Surrogate-model predictions

Zr(0001)/Bi<sub>2</sub>O<sub>3</sub>(−101) interface by ML-estimated r²SCAN+rVV10 (remark: this method failed a lab check: a work of adhesion's change between two substrates) → reversible work per unit area to separate the interface into two free surfaces 4.05 J/m^2
Im-3m Li(100) on I-42m Zr3GeO8(001) by ML-estimated r²SCAN+rVV10 (remark: this method failed a lab check: work of separation) → work per unit area to separate the interface into two free surfaces 2.67 J/m^2
cubic Y<sub>2</sub>O<sub>3</sub>(110) with a rhombohedral Bi<sub>2</sub>Se<sub>3</sub>(0001) overlayer by ML-estimated r²SCAN+rVV10 → work per unit area to separate the interface into two free surfaces 0.45 J/m^2
hexagonal Ti<sub>2</sub>AlC(0001) with a hexagonal ZrNi<sub>3</sub>(0001) overlayer by ML-estimated r²SCAN+rVV10 → work per unit area to separate the interface into two free surfaces 4.52 J/m^2
Y(0001) on IrO2(110) (rutile structure) by ML-estimated r²SCAN+rVV10 (remark: this method has passed no lab check, and failed one on pairs that react) → reversible work per unit area to separate the interface into two free surfaces 5.93 J/m^2
TiSi2-type RuAl<sub>2</sub>(111) with an ilmenite-type CaSnO<sub>3</sub>(0001) overlayer by ML-estimated r²SCAN+rVV10 → work per unit area to separate the interface into two free surfaces 1.31 J/m^2
CuAu(101)/KMgF<sub>3</sub>(110) interface by ML-estimated r²SCAN+rVV10 (remark: this method failed a lab check: a work of adhesion's change between two substrates) → reversible work per unit area to separate the interface into two free surfaces 0.47 J/m^2
cubic LiBr(100) with a tetragonal BaNb<sub>7</sub>O<sub>9</sub>(001) overlayer by ML-estimated r²SCAN+rVV10 (remark: this method failed a lab check: work of separation) → work per unit area to separate the interface into two free surfaces 0.6 J/m^2
Aem2 Ta3S2(010) on I4/m Zr5Te4(110) by ML-estimated r²SCAN+rVV10 → work per unit area to separate the interface into two free surfaces 0.8 J/m^2
tetragonal BaS<sub>3</sub>(101) with a trigonal SnSe<sub>2</sub>(0001) overlayer by ML-estimated r²SCAN+rVV10 → work per unit area to separate the interface into two free surfaces 0.37 J/m^2
C49 ZrSi<sub>2</sub>(001) with a cubic Nb<sub>3</sub>Sn(110) overlayer by ML-estimated r²SCAN+rVV10 → work per unit area to separate the interface into two free surfaces 4.25 J/m^2
Pm-3m ScPt(110) on I4/mmm NbGa3(001) by ML-estimated r²SCAN+rVV10 → work per unit area to separate the interface into two free surfaces 2.61 J/m^2
MAX-phase Ti<sub>2</sub>AlN(0001) with a cubic Fe(110) overlayer by ML-estimated r²SCAN+rVV10 → work per unit area to separate the interface into two free surfaces 5.12 J/m^2
cubic PbTe(110) with a hexagonal TaB<sub>2</sub>(10-12) overlayer by ML-estimated r²SCAN+rVV10 (remark: this method failed a lab check: work of separation) → work per unit area to separate the interface into two free surfaces 1.69 J/m^2
Fm-3m DyH2(111) on Pmmn RuB2(100) by ML-estimated r²SCAN+rVV10 → work per unit area to separate the interface into two free surfaces 2.64 J/m^2
hexagonal FeSn(10-10) with a tetragonal CrO<sub>2</sub>(110) overlayer by ML-estimated r²SCAN+rVV10 → work per unit area to separate the interface into two free surfaces 1.3 J/m^2